# ML estimates for real and hypothetical materials (not calculations)

Formula; Symmetry; System; Functional; Remark; Result
K₀.₅Na₀.₅TaO₃/KTa₀.₇₅Nb₀.₂₅O₃ heterojunction on Ba₀.₅Ca₀.₅TiO₃(001); -; -; an ML model of a dielectric-dependent hybrid + SOC; this method failed a lab check; band offset VBM(K₀.₅Na₀.₅TaO₃) − VBM(KTa₀.₇₅Nb₀.₂₅O₃) -0.06 eV
TaAl3 on InGaAs2(110); -; -; ML-r2SCAN; -; interfacial energy σ 1.21 J m⁻²
monoclinic SbAsO₃; No. 14; interstitial As; ML-HSE06; further charges may be stable; (+/0) defect level above the top of the valence band 2.12 eV
triclinic Ti₂Ga₆Si₄O₂₁(111̄) slab; No. 2; -; ML-r2SCAN; -; valence band maximum below the vacuum level 7.83 eV
In₀.₁₂₅Al₀.₃₁₂₅Ga₀.₅₆₂₅As₀.₃₇₅P₀.₆₂₅/MgS₀.₇₅Te₀.₂₅ heterojunction on GaAs₀.₀₆₂₅Sb₀.₉₃₇₅(001); -; -; ML-HSE06 + SOC; this method failed a lab check; band offset VBM(In₀.₁₂₅Al₀.₃₁₂₅Ga₀.₅₆₂₅As₀.₃₇₅P₀.₆₂₅) − VBM(MgS₀.₇₅Te₀.₂₅) 1.12 eV
a-As₁₈Si₁₇Te₆₀Se₅; -; -; an ML model of a learned potential; -; mass density ρm 4.75 g/cm³
ZrAs8O18; C2/c; O migration by the vacancy mechanism, charge: -2, path: the easiest; ML-r2SCAN on a learned potential's paths; -; Em 0.89 eV
cubic ScHfFe₂(311) slab; No. 225; -; ML-r2SCAN; -; electron work function 3.40 eV
ZrCu5 on AlN(0001); -; -; ML-r2SCAN with HSE06 band edges; this method failed a lab check; barrier height ΦBn 2.75 eV
tetragonal Pd₃Cu₂Ag; No. 123; -; ML-r2SCAN; -; plasma energy 6.08 eV
La(001) in contact with Mo₂C(101); -; -; ML-r2SCAN+rVV10; this method failed a lab check; work of separation 3.21 J m⁻²
monoclinic CaCuTi₂O₆; No. 14; temp. 300 K; ML-r2SCAN; -; isotopically pure κph 4.0 W/mK
trigonal Sc₃Ir₂Cu(101̄1) slab; No. 164; -; ML-r2SCAN; -; surface energy σ 1.78 J m⁻²
a-Zr₀.₈Si₀.₂O₁.₂/Si₃Ge; -; -; ML-r2SCAN with hybrid band edges; "a learned potential made the glass; this method failed a lab check"; ΔEc (Zr₀.₈Si₀.₂O₁.₂ relative to Si₃Ge) 1.54 eV
trigonal MgIrPd₂Ga₂; No. 164; -; ML-r2SCAN; -; plasma energy 5.66 eV
monolayer WSSe (S side down)/Au(111) interface; -; -; ML-r2SCAN+rVV10 with HSE06 band edges; this method failed a lab check; barrier height ΦBn 0.62 eV